{"formula": "Zr3IrGa3", "sg": "C2/m", "xc": "ML-r²SCAN", "E_f [eV per atom]": -0.77}
{"formula": "Cs2RbSn3Br6Cl3", "sg": "P2/m", "xc": "ML-r2SCAN+rVV10", "E_f [eV per atom]": -1.44}